Formula, Symmetry, System, Theory, Remark, Result
Mg(OH)2 (010), "Pnma, #62", -, ML-r2SCAN, -, surface energy γ 0.44 J/m2
Bi3Te4, "R-3m, #166", "migration of the Te vacancy, path: the easiest", ML-r²SCAN+rVV10 on a learned potential's paths, -, activation barrier for hopping 0.87 eV
Hf4CdSi10Al, "P4mm, #99", -, ML-r²SCAN+rVV10, -, formation enthalpy -0.41 eV atom⁻¹
ZrVSi/AlAs (001) interface, -, -, ML-r2SCAN, -, energy per unit interface area 0.36 J/m2
Cd2Ga3Si2Sb6P, C2/c, -, ML-r²SCAN+rVV10, -, "Tr(κL)/3 of the isotopically pure material at 300 K (BTE, r2SCAN functional) 6.8 W/mK"
Sr3(BO3)As, "P6_3/mmc, #194", -, ML-r2SCAN, -, static εr 11.5
C5H12N2S, "C2/c, #15", -, ML-HSE06, -, predicted VBM–CBM gap 4.60 eV
amorphous Sb21As17Te51Se11, -, -, ML-r²SCAN+rVV10, a learned potential made the glass, formation energy relative to the pure elements 0.03 eV atom⁻¹